Task: estimate the ML-DFT (r2SCAN) result for a (100)-oriented surface of Sr₂Bi₂O₅ (No. 14) (from the bulk band edges).
Answer: IP 5.02 eV

Task: estimate the ML-hybrid DFT (HSE06) result for a (101̄2)-oriented surface of NaIrS₂ (No. 164) (from the bulk band edges).
Answer: IP 4.94 eV

Task: estimate the ML-r2SCAN+rVV10 result for a (100)-oriented surface of K₂AuAs (No. 63) (from the bulk band edges).
Answer: IP 1.83 eV

Task: estimate the ML-hybrid DFT (HSE06) result for a (111)-oriented surface of MgSnF₄ (No. 2) (from the bulk band edges).
Answer: IP 6.61 eV

Q: What does ML-DFT (r2SCAN) give for a (101̄1)-oriented surface of LiUCuOF₇ (No. 187) (from the bulk band edges)?
A: The IP is 8.03 eV.

Q: What does ML-DFT (r2SCAN) give for a (010)-oriented surface of Sr₄AsPN₂O₆ (No. 40) (from the bulk band edges)?
A: The IP is 3.35 eV.

Task: estimate the ML-DFT (r2SCAN) result for a (100)-oriented surface of Sr₃VO₅ (No. 140) (from the bulk band edges).
Answer: IP 1.91 eV

Q: What does ML-hybrid DFT (HSE06) give for a (100)-oriented surface of HgNiV₄O₁₂ (No. 5) (from the bulk band edges)?
A: The IP is 9.18 eV.

Q: What does ML-hybrid DFT (HSE06) give for a (130)-oriented surface of BaMnOSe (No. 63) (from the bulk band edges)?
A: The IP is 4.41 eV.

Q: What does ML-r2SCAN+U give for a (112̄0)-oriented surface of LaGeSbO₆ (No. 149) (from the bulk band edges)?
A: The IP is 7.87 eV.

Q: What does ML-hybrid DFT (HSE06) give for a (100)-oriented surface of Cs₄Re₆(CN)₄O₉ (No. 2) (from the bulk band edges)?
A: The IP is 4.42 eV.

Q: What does ML-hybrid DFT (HSE06) give for a (111̄)-oriented surface of Ca₂Mg₂ZnWN₆ (No. 2) (from the bulk band edges)?
A: The IP is 4.07 eV.

Q: What does ML-r2SCAN+rVV10 give for a (110)-oriented surface of CoGaAlS₄ (No. 91) (from the bulk band edges)?
A: The IP is 5.91 eV.

Q: What does ML-hybrid DFT (HSE06) give for the (10-10) surface of BaAl(BiO3)F2 (P-62c) (from the bulk band edges)?
A: The IP is 6.07 eV.

Task: estimate the ML-r2SCAN+rVV10 result for the (0001) surface of HfSe2 (R-3m) (from the bulk band edges).
Answer: IP 5.87 eV

Q: What does ML-DFT (r2SCAN) give for a (101)-oriented surface of K₃La(BO₃)₂ (No. 58) (from the bulk band edges)?
A: The IP is 4.15 eV.

Task: estimate the ML-hybrid DFT (HSE06) result for the (401) surface of Li2SiO3 (C2/m) (from the bulk band edges).
Answer: IP 7.27 eV

Task: estimate the ML-hybrid DFT (HSE06) result for a (112̄0)-oriented surface of Al₃SiBC₄ (No. 160) (from the bulk band edges).
Answer: IP 5.16 eV

Q: What does ML-DFT (r2SCAN) give for a (211)-oriented surface of melilite-type Pr₂Be₂GeO₇ (from the bulk band edges) (remark: 4f levels left out)?
A: The IP is 6.49 eV.

Task: estimate the ML-hybrid DFT (HSE06) result for a (110)-oriented surface of zinc orthoborate (No. 2) (from the bulk band edges).
Answer: IP 8.15 eV

Q: What does ML-hybrid DFT (HSE06) give for a (213̄4)-oriented surface of Sr₃MoO₆ (No. 148) (from the bulk band edges)?
A: The IP is 5.57 eV.

Q: What does ML-DFT (r2SCAN) give for a (101̄4)-oriented surface of Al₃Cu₃BiRuO₁₀ (No. 166) (from the bulk band edges)?
A: The IP is 4.55 eV.

Task: estimate the ML-DFT (r2SCAN) result for a (0001)-oriented surface of Sr₂CaF₆ (No. 164) (from the bulk band edges).
Answer: IP 8.37 eV

Q: What does ML-hybrid DFT (HSE06) give for a (010)-oriented surface of RbSbO₃ (No. 2) (from the bulk band edges)?
A: The IP is 5.10 eV.

Q: What does ML-hybrid DFT (HSE06) give for a (010)-oriented surface of cadmium diarsenide (No. 33) (from the bulk band edges)?
A: The IP is 5.06 eV.

Q: What does ML-hybrid DFT (HSE06) give for a (0001)-oriented surface of Hg₃P₈ (No. 164) (from the bulk band edges)?
A: The IP is 5.34 eV.

Task: estimate the ML-hybrid DFT (HSE06) result for a (111)-oriented surface of sodium trioxovanadate(V) (No. 9) (from the bulk band edges).
Answer: IP 8.15 eV

Task: estimate the ML-r2SCAN+rVV10 result for a (111)-oriented surface of C₄H₁₆Fe₃N₄Se₄ (No. 15) (from the bulk band edges).
Answer: IP 4.37 eV

Task: estimate the ML-r2SCAN+rVV10 result for a (101̄3)-oriented surface of lanthanum sesquitelluride (No. 164) (from the bulk band edges).
Answer: IP 5.29 eV

Task: estimate the ML-hybrid DFT (HSE06) result for a (010)-oriented surface of aluminium sulphide (No. 9) (from the bulk band edges).
Answer: IP 6.86 eV

Task: estimate the ML-hybrid DFT (HSE06) result for a (010)-oriented surface of Zn₄Ti₃O₁₀ (No. 61) (from the bulk band edges).
Answer: IP 7.54 eV

Task: estimate the ML-hybrid DFT (HSE06) result for the (01-12) surface of Ba3MnTa2O9 (P-3m1) (from the bulk band edges).
Answer: IP 5.05 eV